Crystal, Symmetry, Case, Theory, Remark, Acceptor level (-/0) above Ev [eV]
P2 Sn1 Zn1, "I-42d, #122", Sn-site In (In_Sn), ML-HSE06, further charges may be stable, 0.03
Li2 O2, "P6_3/mmc, #194", O-site N (N_O), ML-r²SCAN with HSE06 band edges, further charges may be stable, 3.20
Al2 B6 Be1 S16 Zn3, "P1, #1", Be on the Al site (Be_Al), ML-r²SCAN with HSE06 band edges, further charges may be stable, 0.61
Cd1 S4 Zn3, "P-43m, #215", S-site N (N_S), ML-r²SCAN with HSE06 band edges, further charges may be stable, 0.51